Q: What does ML-r2SCAN+rVV10 with HSE06 band edges give for the Ca4Bi2O(001)/KHgF3(100) interface?
A: The valence band offset of Ca4Bi2O with respect to KHgF3 is 2.7 eV.

Q: What does ML-r2SCAN+rVV10 with HSE06 band edges give for the Sr2NI(10-14)/Na3AgO2(011) interface, fit 2?
A: The valence band offset of Sr2NI with respect to Na3AgO2 is 0.4 eV.

Task: estimate the ML-r2SCAN+rVV10 with HSE06 band edges result for the PbS(110)/Nd2O2Te(103) interface (remark: 4f levels left out).
Answer: valence band offset of PbS with respect to Nd2O2Te 0.1 eV

Task: estimate the ML-r2SCAN+rVV10 with HSE06 band edges result for the LiF(100)/MgV2O6(001) interface.
Answer: valence band offset of LiF with respect to MgV2O6 -2.4 eV

Q: What does ML-r2SCAN+rVV10 with HSE06 band edges give for I41/amd ZrSiO4(100) on I4/mcm TlInSe2(211)?
A: The valence band offset of ZrSiO4 with respect to TlInSe2 is -3.6 eV.

Task: estimate the ML-r2SCAN+rVV10 with HSE06 band edges result for Pnma Nd2S3(100) on P63mc InN(10-10) (remark: 4f levels left out).
Answer: valence band offset of Nd2S3 with respect to InN 0.1 eV

Task: estimate the ML-r2SCAN+rVV10 with HSE06 band edges result for the AlP(110)/PbZrO3(100) interface, fit 3.
Answer: valence band offset of AlP with respect to PbZrO3 0.2 eV

Task: estimate the ML-r2SCAN+rVV10 with HSE06 band edges result for the K3OI(110)/Ba3In2O6(001) interface.
Answer: valence band offset of K3OI with respect to Ba3In2O6 1.4 eV

Task: estimate the ML-r2SCAN+rVV10 with HSE06 band edges result for the Lu2Ti2O7(100)/BaTe(100) interface.
Answer: valence band offset of Lu2Ti2O7 with respect to BaTe -2.4 eV

Q: What does ML-r2SCAN+rVV10 with HSE06 band edges give for the Rb2Se3(010)/InP(110) interface, fit 2?
A: The valence band offset of Rb2Se3 with respect to InP is -0.3 eV.

Task: estimate the ML-r2SCAN+rVV10 with HSE06 band edges result for the tetragonal GeO2(110)/Sr2TiO4(001) interface.
Answer: valence band offset of GeO2 with respect to Sr2TiO4 -2.8 eV

Task: estimate the ML-r2SCAN+rVV10 with HSE06 band edges result for the Ca3SiO(110)/Si(100) interface.
Answer: valence band offset of Ca3SiO with respect to Si 0.7 eV

Task: estimate the ML-r2SCAN+rVV10 with HSE06 band edges result for R-3m SrCN2(01-12) on Pmc21 ScAlN2(010) [wurtzite (10-10)].
Answer: valence band offset of SrCN2 with respect to ScAlN2 -1.0 eV

Task: estimate the ML-r2SCAN+rVV10 with HSE06 band edges result for the SrMg2Bi2(0001)/MoO3(100) interface.
Answer: valence band offset of SrMg2Bi2 with respect to MoO3 3.4 eV

Q: What does ML-r2SCAN+rVV10 with HSE06 band edges give for Fm-3m NaF(100) on P21/m Bi2In4S9(100)?
A: The valence band offset of NaF with respect to Bi2In4S9 is -2.3 eV.

Q: What does ML-r2SCAN+rVV10 with HSE06 band edges give for the TiO2(100) (P4_2/mnm)/RuAs2(001) interface, fit 2?
A: The valence band offset of TiO2 with respect to RuAs2 is -2.5 eV.

Q: What does ML-r2SCAN+rVV10 with HSE06 band edges give for the Na2S(110)/Cu3NbS4(100) interface?
A: The valence band offset of Na2S with respect to Cu3NbS4 is 0.0 eV.

Q: What does ML-r2SCAN+rVV10 with HSE06 band edges give for the SrAs(10-10)/InGaN2(010) [wurtzite (10-10)] interface?
A: The valence band offset of SrAs with respect to InGaN2 is 1.0 eV.

Q: What does ML-r2SCAN+rVV10 with HSE06 band edges give for the AlGa3N4(010) [wurtzite (11-20)]/NiSi3P4(100) interface?
A: The valence band offset of AlGa3N4 with respect to NiSi3P4 is -2.1 eV.

Task: estimate the ML-r2SCAN+rVV10 with HSE06 band edges result for the BaSnO3(100)/SrZn2P2(10-11) interface.
Answer: valence band offset of BaSnO3 with respect to SrZn2P2 -2.9 eV

Task: estimate the ML-r2SCAN+rVV10 with HSE06 band edges result for the ZnRh2O4(110)/LiI(100) interface.
Answer: valence band offset of ZnRh2O4 with respect to LiI 0.2 eV

Q: What does ML-r2SCAN+rVV10 with HSE06 band edges give for the tetragonal ZrO2(001)/YNbO4(010) interface?
A: The valence band offset of ZrO2 with respect to YNbO4 is 0.0 eV.

Task: estimate the ML-r2SCAN+rVV10 with HSE06 band edges result for the AlGaN2(100) [wurtzite (11-20)]/Hg4Ga6O13(100) (I-43m) interface.
Answer: valence band offset of AlGaN2 with respect to Hg4Ga6O13 0.8 eV

Q: What does ML-r2SCAN+rVV10 with HSE06 band edges give for the Sb2Se3(100)/LaCuO2(01-12) interface, fit 2?
A: The valence band offset of Sb2Se3 with respect to LaCuO2 is 0.3 eV.